Approximate values from a learned model for real and hypothetical materials

compound & functional & remark & electron barrier [eV] \\
\hline
cubic ZrN(100) contact to tetragonal Ba$_3$SiO$_5$(001) & ML-r2SCAN+rVV10 with HSE06 band edges & this method failed a lab check & 1.84 \\
Pnma Cr3C2(001) on Fd-3m MgAl2O4(110) & ML-r2SCAN+rVV10 with HSE06 band edges & this method failed a lab check & 3.05 \\
cubic TiW(111) [bcc (111)] contact to monoclinic Nb$_2$O$_5$(100) & ML-r2SCAN+rVV10 with HSE06 band edges & this method failed a lab check & 0.28 \\
tetragonal Hf$_5$Te$_4$(110) contact to orthorhombic Gd$_3$GaO$_6$(110) & ML-r2SCAN+rVV10 with HSE06 band edges & this method failed a lab check; 4f levels left out & 1.29 \\
hexagonal Sm(0001) contact to HoNiO$_3$(10$\bar{1}$0) [P6$_3$/mmc] & ML-r2SCAN+rVV10 with HSE06 band edges & this method failed a lab check; 4f levels left out & 0.29 \\
marcasite-type NiSb$_2$(101) contact to cubic Si(100) & ML-r2SCAN+rVV10 with HSE06 band edges & this method failed a lab check & 0.63 \\
hexagonal NbN(10$\bar{1}$0) contact to tetragonal BaZrN$_2$(001) & ML-r2SCAN+rVV10 with HSE06 band edges & this method failed a lab check & 1.71 \\
hexagonal Ti$_5$Si$_3$(10$\bar{1}$0) contact to orthorhombic YFeO$_3$(110) & ML-r2SCAN+rVV10 with HSE06 band edges & this method failed a lab check & 0.85 \\
α2-Ti$_3$Al(0001) contact to cubic Rb$_2$S(110), coincidence cell 2 & ML-r2SCAN+rVV10 with HSE06 band edges & this method failed a lab check & 0.08 \\
Fm-3m Pt(100) on Pc Ag2ZnSiO4(010) & ML-r2SCAN+rVV10 with HSE06 band edges & this method failed a lab check & 0.68 \\
orthorhombic Ir$_3$Si$_4$(100) contact to trigonal CaMg$_2$Bi$_2$(0001) & ML-r2SCAN+rVV10 with HSE06 band edges & this method failed a lab check & 0.65 \\
monoclinic Ir$_4$Si$_5$(100) contact to fluorite CaF$_2$(110) & ML-r2SCAN+rVV10 with HSE06 band edges & this method failed a lab check & 2.79 \\
Im-3m W(110) on Pnma MgB4(001) & ML-r2SCAN+rVV10 with HSE06 band edges & this method failed a lab check & 0.79 \\
trigonal Ag$_2$F(10$\bar{1}$0) contact to cubic CaSe(100), coincidence cell 2 & ML-r2SCAN+rVV10 with HSE06 band edges & this method failed a lab check & 2.13 \\
hexagonal NbN(10$\bar{1}$0) contact to tetragonal BaSrTi$_2$O$_6$(100) [perovskite (110)] & ML-r2SCAN+rVV10 with HSE06 band edges & this method failed a lab check & 0.21 \\
P4/nmm ZrSiSe(001) on I4/mmm Ba2ZrO4(001) & ML-r2SCAN+rVV10 with HSE06 band edges & this method failed a lab check & 3.72 \\
tetragonal TiAl(101) contact to tetragonal BaTiO$_3$(110) & ML-r2SCAN+rVV10 with HSE06 band edges & this method failed a lab check & -0.01 \\
orthorhombic Nb$_2$B$_3$(010) contact to sulvanite-type Cu$_3$TaTe$_4$(100) & ML-r2SCAN+rVV10 with HSE06 band edges & this method failed a lab check & 0.64 \\
hexagonal Cr$_2$AlC(0001) contact to zinc-blende ZnTe(100) & ML-r2SCAN+rVV10 with HSE06 band edges & this method failed a lab check & 1.40 \\
η′-Cu$_6$Sn$_5$(110) contact to zircon-type HfSiO$_4$(110), coincidence cell 2 & ML-r2SCAN+rVV10 with HSE06 band edges & this method failed a lab check & 2.28 \\
tetragonal TaAs(103) contact to cubic GeS(110) & ML-r2SCAN+rVV10 with HSE06 band edges & this method failed a lab check & 0.52 \\
hexagonal WC(10$\bar{1}$0) contact to InSe(0001) [P$\bar{6}$m2], coincidence cell 2 & ML-r2SCAN+rVV10 with HSE06 band edges & this method failed a lab check & 0.66 \\
P-62m TaN(10-10) on Pnma ScAlO3(110), fit 3 & ML-r2SCAN+rVV10 with HSE06 band edges & this method failed a lab check & 2.25 \\
β-Mo$_2$N(001) contact to half-Heusler TaRuSb(100) & ML-r2SCAN+rVV10 with HSE06 band edges & this method failed a lab check & 0.54 \\
trigonal Ta$_2$C(01$\bar{1}$1) contact to orthorhombic Cd$_2$GeAs$_4$(100) & ML-r2SCAN+rVV10 with HSE06 band edges & this method failed a lab check & 0.48 \\
I4/mcm CuAl2(101) on F-43m ScPtSb(110), fit 2 & ML-r2SCAN+rVV10 with HSE06 band edges & this method failed a lab check & 0.73 \\
fcc Ag(111) contact to wurtzite-derived Mg$_2$PN$_3$(100) & ML-r2SCAN+rVV10 with HSE06 band edges & this method failed a lab check & 3.63 \\
marcasite-type CuSe$_2$(010) contact to tetragonal Cu$_2$HgSiTe$_4$(110), coincidence cell 3 & ML-r2SCAN+rVV10 with HSE06 band edges & this method failed a lab check & 0.48 \\
tetragonal CuAl$_2$(110) contact to orthorhombic MoO$_3$(100) & ML-r2SCAN+rVV10 with HSE06 band edges & this method failed a lab check & 0.17 \\
rhombohedral PdCoO$_2$(0001) contact to tetragonal AgYTe$_2$(100) & ML-r2SCAN+rVV10 with HSE06 band edges & this method failed a lab check & 1.13 \\
Fm-3m VN(100) on I41/amd TiO2(112) & ML-r2SCAN+rVV10 with HSE06 band edges & this method failed a lab check & 0.17 \\
cubic MgAu(111) contact to hexagonal MoS$_2$(0001) & ML-r2SCAN+rVV10 with HSE06 band edges & this method failed a lab check & 0.42 \\